Values estimated by a neural network for possibly hypothetical materials.

With ML-DFT (r2SCAN), we obtain for a (11-20)-oriented surface of RhZn in P6$_{3}$/mmc a work function of 4.78 eV.
With ML-r2SCAN+rVV10 with HSE06 band edges, we obtain for monolayer α-In2Se3 (octahedral In down) on VN(100) (remark: this method failed a lab check) an electron barrier of -0.50 eV.
Calculations on NbW$_{2}$Cr$_{4}$ in Immm with ML-DFT (r2SCAN) yield a plasma frequency of 4.85 eV.
With ML-r2SCAN+rVV10, we obtain for two-layer LiPH$_{2}$O$_{2}$ (remark: this method failed a lab check) a work of separation of 0.153 J/m².